# Learned estimates of DFT results

P6/mmm HfB2(0001) on C2/c Cu6Sn5(001) by ML-r2SCAN+rVV10 -> contact potential 0.5 eV